Estimated by a model fitted to DFT

Crystal, Method, Remark, Result
fcc aluminum(110)/cubic magnesium selenide (100) stack, ML-r2SCAN+rVV10, this method failed a lab check: work of separation, interface separation energy 0.51 J m-2
cubic barium zirconate (110)/tetragonal zinc tin arsenide (110) stack, ML-r2SCAN+rVV10, -, interface separation energy 1.12 J m-2
bcc molybdenum(100)/cubic cobalt disilicide (111) stack, ML-r2SCAN+rVV10, -, interface separation energy 4.6 J m-2
cubic lanthanum monotelluride (100)/hexagonal zirconium diboride (10-11) stack, ML-r2SCAN+rVV10, -, interface separation energy 2.12 J m-2
B-terminated yttrium diboride (0001)/tantalum(110) interface, ML-r2SCAN+rVV10, "this method has passed no lab check, and failed one on pairs that react", work of interfacial separation per unit area 6.91 J m-2
P4/mmm TaRu(101) on R-3m RbLuS2(10-14), ML-r2SCAN+rVV10, this method failed a lab check: work of separation, interface separation energy 1.43 J m-2
413 MAX phase AlTi4N3(0001)/α-Ti3SiC2(0001) stack, ML-r2SCAN+rVV10, -, interface separation energy 5.82 J m-2
tetragonal titanium trialuminide (001)/cubic TmAu(100) stack, ML-r2SCAN+rVV10, -, interface separation energy 2.96 J m-2
titanium dioxide (100) [P42/mnm]/tetragonal bismuth oxyiodide (001) stack, ML-r2SCAN+rVV10, -, interface separation energy 0.17 J m-2
ceria(111)/cadmium(0001) interface, ML-r2SCAN+rVV10, this method failed a lab check: a work of adhesion's change between two substrates, work of interfacial separation per unit area 0.79 J m-2
hexagonal tantalum disulfide (0001)/cubic V3Sb(111) stack, ML-r2SCAN+rVV10, -, interface separation energy 2.48 J m-2
antiperovskite Sr3BiN(100)/cubic copper(I) chloride (100) stack, ML-r2SCAN+rVV10, -, interface separation energy 1.32 J m-2